# ML estimates for possibly hypothetical materials

Calculations on Sn3Al on amorphous ZrO2 with 4.5 O/nm² between them with ML-r²SCAN (remark: a learned potential made the glass) yield a unrelaxed work of separation of 3.08 J/m².
With ML-r2SCAN+rVV10 with HSE06 band edges, we obtain for the orthorhombic FeAl6(100)/orthorhombic Cu3PSe4(010) interface (remark: this method failed a lab check) an electron barrier of 0.59 eV.